Calculated results with some random noise added

## monoclinic HfO2, S_O-S_O pair
approximate HSE06 results
remark: a level of S_O–S_O may be missing
ε(0/-1) above the valence band maximum: 5.7 eV

## α-quartz SiO2, nearest-neighbor pair of a vacancy on the O site and B at a Si site
approximate HSE06 results
transition level above valence band (0/-1): 4.92 eV